Estimated by a model fitted to DFT

Pm-3m LaPb3(111) on Fm-3m Cu(100)
functional: ML-estimated r2SCAN+rVV10
work of separation (WoS): 2.02 J/m2

monoclinic Pt6Si5(001)/orthorhombic FeAl6(001) interface
functional: ML-estimated r2SCAN+rVV10
work of separation (WoS): 3.4 J/m2

antiperovskite Ti3InN(110)/hexagonal MnSb(10-10) interface
functional: ML-estimated r2SCAN+rVV10
work of separation (WoS): 3.11 J/m2

Mn5Si3-type Y5Si3(0001)/fcc Ag(111) interface
functional: ML-estimated r2SCAN+rVV10
work of separation (WoS): 1.79 J/m2

P6/mmm LaGa2(10-11) on P4/mmm TiAlN2(001) [rock salt (100)]
functional: ML-estimated r2SCAN+rVV10
work of separation (WoS): 1.74 J/m2

CsCl-type LiTl(111)/rock-salt HgPo(100) interface
functional: ML-estimated r2SCAN+rVV10
work of separation (WoS): 1.29 J/m2

hexagonal BaAg5(11-21)/triclinic HfZrO4(001) [baddeleyite (001)] interface
functional: ML-estimated r2SCAN+rVV10
remark: this method failed a lab check: work of separation
work of separation (WoS): 0.96 J/m2

tetragonal Sn(101)/tetragonal MoSi2(101) interface
functional: ML-estimated r2SCAN+rVV10
work of separation (WoS): 1.83 J/m2

cubic Nb3Pt(111)/C15 MgCu2(111) interface
functional: ML-estimated r2SCAN+rVV10
work of separation (WoS): 3.49 J/m2

Fm-3m Al(110) on Fm-3m Co2MnGa(110)
functional: ML-estimated r2SCAN+rVV10
work of separation (WoS): 3.54 J/m2

CsCl-type LiTl(111)/tetragonal Zr2Si(101) interface
functional: ML-estimated r2SCAN+rVV10
work of separation (WoS): 2.05 J/m2

tetragonal NbP(001)/hexagonal Mo2GaC(10-12) interface
functional: ML-estimated r2SCAN+rVV10
work of separation (WoS): 4.22 J/m2

tetragonal Pd4S(001)/cubic V3Sn(110) interface
functional: ML-estimated r2SCAN+rVV10
work of separation (WoS): 5.68 J/m2

trirutile Bi2MgO6(100)/rhombohedral B(01-12) interface
functional: ML-estimated r2SCAN+rVV10
work of separation (WoS): 4.78 J/m2

AlB2-type ThNi2(10-11)/fcc Ac(111) interface
functional: ML-estimated r2SCAN+rVV10
work of separation (WoS): 2.27 J/m2

hexagonal AlN(10-10)/orthorhombic AlInN2(100) [wurtzite (11-20)] interface
functional: ML-estimated r2SCAN+rVV10
work of separation (WoS): 2.27 J/m2

I41/amd Sn(110) on Pnma IrSi(011)
functional: ML-estimated r2SCAN+rVV10
work of separation (WoS): 1.85 J/m2

C40 NbGe2(0001)/tetragonal Ta2Si(112) interface
functional: ML-estimated r2SCAN+rVV10
work of separation (WoS): 3.8 J/m2

cubic ZnAl2O4(110)/rhombohedral Ba3As2O8(01-12) interface
functional: ML-estimated r2SCAN+rVV10
work of separation (WoS): 1.7 J/m2

cubic YbHg(111)/rhombohedral Ti2O3(11-20) interface
functional: ML-estimated r2SCAN+rVV10
work of separation (WoS): 1.53 J/m2

cubic LaRh2(100)/bcc W(111) interface
functional: ML-estimated r2SCAN+rVV10
work of separation (WoS): 4.3 J/m2

cubic SrHg(100)/rhombohedral NaYS2(0001) interface
functional: ML-estimated r2SCAN+rVV10
remark: this method failed a lab check: work of separation
work of separation (WoS): 0.63 J/m2

Pnma Ni2Ge(001) on P4/mbm KAlF4(102)
functional: ML-estimated r2SCAN+rVV10
remark: this method failed a lab check: work of separation
work of separation (WoS): 0.38 J/m2

cubic PbS(100)/hexagonal CdSe(10-10) interface
functional: ML-estimated r2SCAN+rVV10
work of separation (WoS): 0.41 J/m2